Estimates for ideal, clean interfaces

ML-estimated r2SCAN+rVV10 run on Pm-3m PdCu3(100) on P21/m V2O5(001) (remark: this method failed a lab check: work of separation) finished: separation work = 1.32 J/m^2
ML-estimated r2SCAN+rVV10 run on Sr(001)–K-terminated KMgF3(001) (cubic perovskite type) interface (remark: this method failed a lab check: a work of adhesion's change between two substrates) finished: ideal work of separation (W_sep) = 0.2 J/m^2
ML-estimated r2SCAN+rVV10 run on B2 ThTe(110) on cubic HfW2(110) finished: separation work = 3.2 J/m^2
ML-estimated r2SCAN+rVV10 run on α-NaFeO2-type KBiS2(10-14) on orthorhombic ThSe2(101) finished: separation work = 0.51 J/m^2